Estimated by a model fitted to DFT

Pm-3m BaMoO3(111) on Fd-3m YNi2(111) by ML-estimated r²SCAN+rVV10 → ideal work of separation 2.64 J/m²
orthorhombic CaTiO3(010) with an orthorhombic Bi2TeO5(100) overlayer by ML-estimated r²SCAN+rVV10 → ideal work of separation 1.16 J/m²
cubic CaSe(100) with an α-Th(111) overlayer by ML-estimated r²SCAN+rVV10 (remark: this method failed a lab check: work of separation) → ideal work of separation 0.76 J/m²
trigonal Sb2Te(0001) with a kagome CoSn(10-10) overlayer by ML-estimated r²SCAN+rVV10 → ideal work of separation 1.22 J/m²
B20 PdGa(110) with an α-Pt2Si(112) overlayer by ML-estimated r²SCAN+rVV10 → ideal work of separation 2.81 J/m²
Al(111) on PtCoO2(01−12) (delafossite structure) by ML-estimated r²SCAN+rVV10 (remark: this method has passed no lab check, and failed one on pairs that react) → ideal work of separation 2.72 J/m²
D88 Ti5Si3(10-10) with a hexagonal Ru(10-10) overlayer by ML-estimated r²SCAN+rVV10 → ideal work of separation 6.01 J/m²
Nb(110) bonded to CaSnO3(001) (orthorhombic perovskite structure) by ML-estimated r²SCAN+rVV10 (remark: this method failed a lab check: a work of adhesion's change between two substrates) → ideal work of separation 3.8 J/m²
R-3c LaCuO3(01-12) on Pm-3m FeNi3(100) by ML-estimated r²SCAN+rVV10 → ideal work of separation 4.46 J/m²
orthorhombic CoGe2(201) with a tetragonal TaP(103) overlayer by ML-estimated r²SCAN+rVV10 → ideal work of separation 2.3 J/m²
cubic ScAl3(100) with a hexagonal VB2(10-12) overlayer by ML-estimated r²SCAN+rVV10 → ideal work of separation 4.08 J/m²
cubic SrMnO3(110) with a L12 NbIr3(110) overlayer by ML-estimated r²SCAN+rVV10 (remark: this method failed a lab check: work of separation) → ideal work of separation 3.2 J/m²
cubic LaPd3(100) with an α-Pt2Si(100) overlayer by ML-estimated r²SCAN+rVV10 → ideal work of separation 3.23 J/m²
cubic CdS(100) with a cubic ScSe(100) overlayer by ML-estimated r²SCAN+rVV10 (remark: this method failed a lab check: work of separation) → ideal work of separation 0.93 J/m²
I4/mmm VNi3(112) on P-3m1 BaMg2Sb2(0001) by ML-estimated r²SCAN+rVV10 (remark: this method failed a lab check: work of separation) → ideal work of separation 2.04 J/m²
P4/mmm Sr2Nb5O9(001) on Fm-3m LaSb(100) by ML-estimated r²SCAN+rVV10 → ideal work of separation 0.87 J/m²
cubic AlAs(100) with a L12 NbRh3(100) overlayer by ML-estimated r²SCAN+rVV10 (remark: this method failed a lab check: work of separation) → ideal work of separation 3.56 J/m²
tetragonal TaP(101) with a bcc Mo(111) overlayer by ML-estimated r²SCAN+rVV10 → ideal work of separation 3.87 J/m²
hexagonal Mo2GaC(0001) with a cubic ZrB12(110) overlayer by ML-estimated r²SCAN+rVV10 → ideal work of separation 4.84 J/m²
orthorhombic PtGe(011) with a hexagonal Ti2InN(0001) overlayer by ML-estimated r²SCAN+rVV10 → ideal work of separation 3.72 J/m²
cubic LaSb(100) with a tetragonal TiAl3(001) overlayer by ML-estimated r²SCAN+rVV10 → ideal work of separation 1.65 J/m²
La(001) bonded to SnO(001) (litharge structure) by ML-estimated r²SCAN+rVV10 (remark: this method failed a lab check: a work of adhesion's change between two substrates) → ideal work of separation 0.93 J/m²
cubic RbCaF3(100) with an ε-GaSe(0001) overlayer by ML-estimated r²SCAN+rVV10 → ideal work of separation 0.25 J/m²
Pa-3 RuS2(100) on Fm-3m Cs2TeBr6(100) by ML-estimated r²SCAN+rVV10 → ideal work of separation 0.31 J/m²